Machine-learning estimates for real and hypothetical materials

* Sb₃NpO (No. 221), (211)-oriented surface: ML-r²SCAN+rVV10 γ_surf 0.54 J/m²
* a-Te₅₅Ge₃₃S₁₂: ML-r²SCAN+rVV10 (remark: a learned potential made the glass) gravimetric density 5.03 g/cc
* a-Sr₀.₅₇Sc₀.₂₅Al₀.₁₃Ti₀.₀₅O₀.₉₆N₀.₁₈: ML-r2SCAN (remark: a learned potential made the glass) energy of formation (E_form) -2.78 eV/atom
* RuCa₂H₆ (No. 59): ML-r²SCAN, quasi-harmonic to first order mean linear thermal expansion coefficient at 300 K from r2SCAN 16.8 ×10⁻⁶ K⁻¹
* Ti5Rh6Al (Immm): ML-r2SCAN bulk modulus K 207 GPa
* MgCsAsO₄ (No. 146): ML-r2SCAN r2SCAN electronic dielectric constant 2.51
* a-Al₂O₃–crystalline V₃ZrN₄ interface, with 4.5 interfacial O atoms per nm²: ML-r2SCAN (remark: a learned potential made the glass; this method failed a lab check) eWF 5.19 eV
* amorphous Nb78Ca22 oxide: ML-r²SCAN+rVV10 (remark: a learned potential made the glass) Young's modulus 68 GPa